Properties predicted by machine learning for materials that may not exist (not first-principles results):

ML-r2SCAN+rVV10 gives titanium tellurium silicon lead oxide glass (Ti$_{0.35}$Te$_{0.29}$Si$_{0.19}$Pb$_{0.17}$O$_{1.83}$) (remark: a learned potential made the glass) a density of 4.94 g/cm³.
ML-r2SCAN+rVV10 predicts that titanium aluminum oxide glass (Ti$_{0.64}$Al$_{0.36}$O$_{1.82}$) (remark: a learned potential made the glass) has a density of 3.70 g/cm³.
ML-r2SCAN+rVV10 gives amorphous B57Si28Ni15 oxynitride with 77% N (remark: a learned potential made the glass) a density of 2.80 g/cm³.
ML-r2SCAN+rVV10 predicts that amorphous Zn62Al21Nb17 oxide (remark: a learned potential made the glass) has a density of 4.93 g/cm³.
ML-r2SCAN+rVV10 gives amorphous C70Hf24W6 oxide (remark: a learned potential made the glass) a density of 4.54 g/cm³.
ML-DFT-r2SCAN predicts that non-crystalline Al-Ni (17 at.% Ni, balance Al) (remark: a learned potential made the glass) has a density of 3.81 g/cm³.
ML-r2SCAN+rVV10 gives amorphous Sr91P9 oxynitride with 14% N (remark: a learned potential made the glass) a density of 4.39 g/cm³.
ML-DFT-r2SCAN predicts that non-crystalline Fe-B-Ta (38 at.% B and 5 at.% Ta, balance Fe) (remark: a learned potential made the glass) has a density of 7.85 g/cm³.